{"formula": "tetragonal tin copper antimonide Sn5CuSb3", "sg": "#107", "xc": "ML-r²SCAN", "B [GPa]": 53}
{"formula": "trigonal Gd6RbHSO13", "sg": "#149", "xc": "ML-r²SCAN", "B [GPa]": 99}
{"formula": "tetragonal La2MnGa10 intermetallic", "sg": "#139", "xc": "ML-r²SCAN", "B [GPa]": 74}
{"formula": "orthorhombic LiBaPd intermetallic", "sg": "#62", "xc": "ML-r²SCAN", "B [GPa]": 28}
{"formula": "hexagonal BaCaSiGeRh", "sg": "#194", "xc": "ML-r²SCAN", "B [GPa]": 55}
{"formula": "monoclinic barium zirconium chloride BaZrCl6", "sg": "#14", "xc": "ML-r²SCAN", "B [GPa]": 23}
{"formula": "TbNi2GePdAu6", "sg": "P63mc", "xc": "ML-r²SCAN", "B [GPa]": 138}
{"formula": "tetragonal AsH30C21N6O2", "sg": "#139", "xc": "ML-r2SCAN+rVV10", "B [GPa]": 17}
{"formula": "Ca4Ge2Te3SeS4", "sg": "P-1", "xc": "ML-r2SCAN+rVV10", "B [GPa]": 33}
{"formula": "triclinic lithium calcium molybdenum selenide Li2CaMo6Se8", "sg": "#2", "xc": "ML-r²SCAN", "B [GPa]": 56}
{"formula": "TiPa12Al3", "sg": "Pmmm", "xc": "ML-r²SCAN", "B [GPa]": 101}
{"formula": "orthorhombic Zr3NiCu2 intermetallic", "sg": "#65", "xc": "ML-r²SCAN", "B [GPa]": 129}